These calculated values have been blurred a little, so none is exact

We ran approximate HSE06 hybrid DFT on the Cd_Ga–Li_i center in wurtzite GaN and found that its transition level below conduction band (+1/0) is 3.23 eV.